# Estimates from a network trained on simulations for known or invented materials (not simulated directly)

[ML-r2SCAN] La7Y7Fe8C18 (P4mm), (001) surface: adsorption energy of CH3 by r2SCAN = -0.03 eV